{"compound": "Si3Ge channel with an a-Sn0.8Si0.2O2 dielectric", "method": "ML-r2SCAN with hybrid band edges", "remark": "a learned potential made the glass; this method failed a lab check", "conduction band offset Ec(Sn0.8Si0.2O2) − Ec(Si3Ge) [eV]": -0.79}
{"compound": "WSe2 monolayer channel with an a-Ti0.6Be0.4O1.37P0.15 dielectric", "method": "ML-r2SCAN with hybrid band edges", "remark": "a learned potential made the glass; this method failed a lab check", "conduction band offset Ec(Ti0.6Be0.4O1.37P0.15) − Ec(WSe2) [eV]": 0.49}
{"compound": "amorphous In0.8Al0.2O1.5 on 4H-SiC", "method": "ML-r2SCAN with hybrid band edges", "remark": "a learned potential made the glass; this method failed a lab check", "conduction band offset Ec(In0.8Al0.2O1.5) − Ec(4H-SiC) [eV]": -1.85}
{"compound": "WSe2 monolayer channel with an a-Ta0.6La0.4O2.1 dielectric", "method": "ML-r2SCAN with hybrid band edges", "remark": "a learned potential made the glass; this method failed a lab check", "conduction band offset Ec(Ta0.6La0.4O2.1) − Ec(WSe2) [eV]": 1.50}
{"compound": "4H-SiC channel with an a-ScNbO4 dielectric", "method": "ML-r2SCAN with hybrid band edges", "remark": "a learned potential made the glass; this method failed a lab check", "conduction band offset Ec(ScNbO4) − Ec(4H-SiC) [eV]": -0.11}
{"compound": "4H-SiC channel with an a-In2Sr2O5 dielectric", "method": "ML-r2SCAN with hybrid band edges", "remark": "a learned potential made the glass; this method failed a lab check", "conduction band offset Ec(In2Sr2O5) − Ec(4H-SiC) [eV]": -1.64}
{"compound": "InGaP2 channel with an a-Si0.9Hf0.1O2 dielectric", "method": "ML-r2SCAN with hybrid band edges", "remark": "a learned potential made the glass; this method failed a lab check", "conduction band offset Ec(Si0.9Hf0.1O2) − Ec(InGaP2) [eV]": 3.81}
{"compound": "Ga2AsSb channel with an a-P0.8Be0.2O2.2 dielectric", "method": "ML-r2SCAN with hybrid band edges", "remark": "a learned potential made the glass; this method failed a lab check", "conduction band offset Ec(P0.8Be0.2O2.2) − Ec(Ga2AsSb) [eV]": 4.32}
{"compound": "amorphous Al0.6Sc0.4O1.5 on 4H-SiC", "method": "ML-r2SCAN with hybrid band edges", "remark": "a learned potential made the glass; this method failed a lab check", "conduction band offset Ec(Al0.6Sc0.4O1.5) − Ec(4H-SiC) [eV]": 1.08}
{"compound": "amorphous Si0.8Al0.2O1.38N0.35 on monolayer MoSe2", "method": "ML-r2SCAN with hybrid band edges", "remark": "a learned potential made the glass; this method failed a lab check", "conduction band offset Ec(Si0.8Al0.2O1.38N0.35) − Ec(MoSe2) [eV]": 2.25}
{"compound": "GaN channel with an a-Y0.8P0.2O1.7 dielectric", "method": "ML-r2SCAN with hybrid band edges", "remark": "a learned potential made the glass; this method failed a lab check", "conduction band offset Ec(Y0.8P0.2O1.7) − Ec(GaN) [eV]": 2.25}
{"compound": "MoS2 monolayer channel with an a-Sn0.9Zr0.1O2 dielectric", "method": "ML-r2SCAN with hybrid band edges", "remark": "a learned potential made the glass; this method failed a lab check", "conduction band offset Ec(Sn0.9Zr0.1O2) − Ec(MoS2) [eV]": -1.19}
{"compound": "SiGe channel with an a-Be0.5Ga0.5O0.76N0.33 dielectric", "method": "ML-r2SCAN with hybrid band edges", "remark": "a learned potential made the glass; this method failed a lab check", "conduction band offset Ec(Be0.5Ga0.5O0.76N0.33) − Ec(SiGe) [eV]": 0.99}
{"compound": "amorphous Ta2Ti2O5 on GaN", "method": "ML-r2SCAN with hybrid band edges", "remark": "a learned potential made the glass; this method failed a lab check", "conduction band offset Ec(Ta2Ti2O5) − Ec(GaN) [eV]": 0.72}
{"compound": "MoS2 monolayer channel with an a-Ca0.9B0.1O1.05 dielectric", "method": "ML-r2SCAN with hybrid band edges", "remark": "a learned potential made the glass; this method failed a lab check", "conduction band offset Ec(Ca0.9B0.1O1.05) − Ec(MoS2) [eV]": 3.24}
{"compound": "GaN channel with an a-Sr0.7Zr0.3O1.3 dielectric", "method": "ML-r2SCAN with hybrid band edges", "remark": "a learned potential made the glass; this method failed a lab check", "conduction band offset Ec(Sr0.7Zr0.3O1.3) − Ec(GaN) [eV]": 1.55}
{"compound": "amorphous Sc0.7Sn0.3O1.65 on SiGe", "method": "ML-r2SCAN with hybrid band edges", "remark": "a learned potential made the glass; this method failed a lab check", "conduction band offset Ec(Sc0.7Sn0.3O1.65) − Ec(SiGe) [eV]": 1.00}
{"compound": "InAs channel with an a-Zr0.6Ho0.4O1.8 dielectric", "method": "ML-r2SCAN with hybrid band edges", "remark": "a learned potential made the glass; this method failed a lab check; 4f levels left out", "conduction band offset Ec(Zr0.6Ho0.4O1.8) − Ec(InAs) [eV]": 3.10}
{"compound": "MoS2 monolayer channel with an a-Nd2O3 dielectric", "method": "ML-r2SCAN with hybrid band edges", "remark": "a learned potential made the glass; this method failed a lab check; 4f levels left out", "conduction band offset Ec(Nd2O3) − Ec(MoS2) [eV]": 3.40}
{"compound": "amorphous Cd0.6Sc0.4O1.2 on GaN", "method": "ML-r2SCAN with hybrid band edges", "remark": "a learned potential made the glass; this method failed a lab check", "conduction band offset Ec(Cd0.6Sc0.4O1.2) − Ec(GaN) [eV]": -0.72}
{"compound": "4H-SiC channel with an a-Ti0.9Ta0.1O2.05 dielectric", "method": "ML-r2SCAN with hybrid band edges", "remark": "a learned potential made the glass; this method failed a lab check", "conduction band offset Ec(Ti0.9Ta0.1O2.05) − Ec(4H-SiC) [eV]": -0.34}
{"compound": "GaN channel with an a-Ga0.7Hf0.3Se1.65 dielectric", "method": "ML-r2SCAN with hybrid band edges", "remark": "a learned potential made the glass; this method failed a lab check", "conduction band offset Ec(Ga0.7Hf0.3Se1.65) − Ec(GaN) [eV]": 1.05}
{"compound": "InP channel with an a-Ba0.8Al0.2O1.1 dielectric", "method": "ML-r2SCAN with hybrid band edges", "remark": "a learned potential made the glass; this method failed a lab check", "conduction band offset Ec(Ba0.8Al0.2O1.1) − Ec(InP) [eV]": 1.99}
{"compound": "amorphous Ba0.9Al0.1O1.05 on GaN", "method": "ML-r2SCAN with hybrid band edges", "remark": "a learned potential made the glass; this method failed a lab check", "conduction band offset Ec(Ba0.9Al0.1O1.05) − Ec(GaN) [eV]": 0.92}